Provenance: each value below was estimated by a machine-learned model emulating the named method, and none was calculated or measured. Some random noise has been added.

The table lists the ML-estimated r2SCAN+rVV10 work of separation for a layer of Rh(001) on a substrate of ThO2(111) with 1.4e15 boron atoms per square centimetre sandwiched between them (remark: this method failed a lab check: a work of adhesion's change between two substrates) as 1.9 J/m2.
For Be(0001) on YB2(10-11) with carbon impurities at 1.3e15 cm⁻² trapped beneath the film (remark: not checked against measurements), the relaxed film-substrate work of separation at the ML-estimated DFT-r2SCAN level of theory is 2.07 J/m2.
ML-estimated r2SCAN+rVV10 | the Cu(111)-on-B-terminated ZrB2(0001) interface carrying boron at a dose of 6.6e14 cm^-2 (remark: this method has passed no lab check, and failed one on pairs that react) | separation energy per unit area (after relaxation, impurity kept on the side that minimizes the energy) | 3.2 J/m2
System: the Au(111)-on-RuO2(110) interface carrying an amount of hydrogen equivalent to 0.40 ML (remark: not checked against measurements); functional: ML-estimated DFT-r2SCAN; work of separation: about 0.3 J/m2.
Density functional theory with ML-estimated r2SCAN+rVV10 puts the relaxed work of separation (cost per unit area of detaching the film, with the impurity on the more favourable face) for La2SiO5(100) coated with Co(0001), with 3/4 ML of hydrogen at the boundary (remark: this method failed a lab check: a work of adhesion's change between two substrates) at 0.5 J/m2.
Going by ML-estimated r2SCAN+rVV10, the relaxed interfacial work of separation for Nb(110) on B-terminated Ta2B(001) with 10.5 atoms of boron per square nanometre trapped beneath the film (remark: this method has passed no lab check, and failed one on pairs that react) should be about 5.2 J/m2.
With exchange and correlation described by ML-estimated r2SCAN+rVV10, the interfacial work of separation (both surfaces relaxed, impurity retained by the one that binds it more strongly) for Ti(0001) deposited over carbon at 0.18 monolayer coverage on Ti-terminated Ti5Si3(10-11) (remark: this method has passed no lab check, and failed one on pairs that react) is 4.29 J/m2.
The ML-estimated r2SCAN+rVV10 prediction for the work of separation (relaxed, with the impurity staying on whichever surface gives the lower energy) of the In(101)/MoSi-terminated Mo3Si(001) boundary decorated with zirconium at 0.92 monolayer coverage (remark: this method has passed no lab check, and failed one on pairs that react) is 2.2 J/m2.
Property: work of separation; system: Zn(0001) on YF3(010) with carbon at 2/3 monolayer coverage where the two meet (remark: this method failed a lab check: a work of adhesion's change between two substrates); ML-estimated r2SCAN+rVV10 value: about 0.45 J/m2.
For the interface between La(001) and B-terminated TiB2(0001) containing manganese at an areal density of 10.5 nm^-2 (remark: this method has passed no lab check, and failed one on pairs that react), the ML-estimated r2SCAN+rVV10 work of adhesion (energy per area to part the interface into relaxed surfaces, leaving the impurity where the energy is lower) is 4.13 J/m2.
If ML-estimated r2SCAN+rVV10 is used for Sc(0001) on TaN-terminated Ta2N(11-21) with fluorine at a dose of 9.8e14 cm^-2 trapped beneath the film (remark: this method has passed no lab check, and failed one on pairs that react), the resulting work of separation is 2.1 J/m2.
Applied to IrO2(101) coated with Ag(001), with chromium at a coverage of 0.58 ML at the boundary (remark: this method has passed no lab check, and failed one on pairs that react), ML-estimated r2SCAN+rVV10 gives the relaxed work of separation (cost per unit area of detaching the film, with the impurity on the more favourable face) as about 2.0 J/m2.
The ML-estimated DFT-r2SCAN functional places the interfacial work of separation for a film of Sr(001) on Ti-terminated TiB2(0001) with a sheet density of 6.3e14 aluminum atoms per cm² at the interface (remark: not checked against measurements) at 1.8 J/m2.
With ML-estimated DFT-r2SCAN, the relaxed work of separation for Al(001) deposited over boron at 5.9 atoms per nm² on MgB2(10-11) (remark: not checked against measurements) is about 2.10 J/m2.
